Learned estimates of DFT results for known or invented materials:

Within ML-r²SCAN, Cs2In(NO3)5 (P3121) is found to have a predicted band-gap energy of 3.69 eV.
The (0001) surface of Zr8Sc2Co3Re9 (R-3m) was studied in ML-r²SCAN, where its workfunction equals 3.07 eV.
Within ML-r²SCAN+rVV10 with HSE06 band edges, a face-centered cubic Ag(100)/orthorhombic Sb$_{2}$Se$_{3}$(100) Schottky contact (remark: this method failed a lab check) is found to have an n-type barrier height of 0.25 eV.
an orthorhombic Cu$_{3}$Sn(021)/antiperovskite Sr$_{3}$BiN(110) Schottky contact was studied in ML-r²SCAN+rVV10 with HSE06 band edges (remark: this method failed a lab check), where its n-type barrier height equals 0.68 eV.
Diffusion of interstitial arsenic in CoSn$_{4}$As$_{4}$Pd$_{2}$ (Cmmm) (path: the easiest) was studied in ML-r²SCAN on a learned potential's paths, where its migration energy barrier equals 0.52 eV.
Within ML-r²SCAN+rVV10 with HSE06 band edges, P-4m2 CdZnTe2(001) [zincblende (100)] on P3221 SiO2(01-11) is found to have a valence band offset E$_{v}$(film) − E$_{v}$(substrate) of 3.81 eV.
amorphous TaSrO$_{x}$ (Ta:Sr = 74:26) was studied in ML-r²SCAN with HSE06's shift (remark: a learned potential made the glass; this method failed a lab check), where its predicted E$_{Tauc}$ equals 4.83 eV.
A neutral Te vacancy in ErInTe2 (R-3m) (Te-rich) was studied in ML-r²SCAN, where its ΔE$_{f}$ equals 3.66 eV.
Within ML-r²SCAN, quasi-harmonic to first order, Y$_{5}$SiGeSe$_{2}$ (Cmce) is found to have an average linear CTE at room temperature (r2SCAN) of 12.1 10⁻⁶/K.
Within ML-r²SCAN+rVV10, amorphous Y53Ti40Nb7 oxide (remark: a learned potential made the glass) is found to have a Young's modulus of 117 GPa.
Mg$_{4}$Ag$_{3}$Al(1 1 0) (Im$\bar{3}$m) was studied in ML-r²SCAN, where its specific surface energy equals 0.83 J/m².
Within ML-r²SCAN+rVV10, amorphous Ni50Ti28Bi22 oxide (remark: a learned potential made the glass) is found to have a Young's modulus of 89 GPa.